# Properties predicted by machine learning (not simulated directly)

Formula; Theory; Remark; per-atom formation energy [eV/atom]
non-crystalline Sr0.57Mg0.33Ta0.1OxNy (N/(N+O) = 0.15); ML-r²SCAN; a learned potential made the glass; -2.55
non-crystalline Al0.53Si0.47OxNy (N/(N+O) = 0.32); ML-r²SCAN; a learned potential made the glass; -2.35
non-crystalline Si0.75Mg0.25OxNy (N/(N+O) = 0.26); ML-r²SCAN; a learned potential made the glass; -2.36
amorphous Co47Ta30Si14Sc9 oxide; ML-r²SCAN; a learned potential made the glass; -2.67